Rough figures, taken from calculations and perturbed at random.

The approximate HSE06 metastable transition level below conduction band (+1/0) for P substituting for C neighboring interstitial H in 4H-silicon carbide (P63mc) is 2.40 eV.
The approximate r2SCAN+rVV10 with HSE06 band edges result for the hole barrier from the lower sheet into the upper of MoTeS on Mo0.25W0.75Se2 (remark: this method failed a lab check: barrier for holes) is 1.08 eV.
With the approximate r2SCAN+rVV10 with HSE06 band edges functional, the conduction offset (film less substrate) for P41212 TeO2(100) on P4/nmm LiOH(001) works out to -1.54 eV.
The predicted metastable transition level below conduction band (0/-1) for C substituting for N neighboring C substituting for N in wurtzite gallium nitride, using approximate HSE06, is 1.68 eV.
Note on Ga substituting for Al neighboring interstitial H in 2H-aluminum nitride: binding energy (positive if they attract) (Fermi level at the valence band's top) with approximate HSE06 is 0.13 eV.
Q: What is the approximate r2SCAN migration barrier (within the (0 0 1) plane) for O interstitial migration in 4H-silicon carbide (q = -2)? A: about 3.21 eV.
Next is Sn on In's site next to Sn on In's site in CuAu-I ordered InGaAs2 (P-4m2, an ordered alloy) (remark: Sn_In–Sn_In(+2) can rearrange into a lower defect), where approximate HSE06 puts the binding energy (positive if they attract) (between neutral defects) at -0.04 eV.
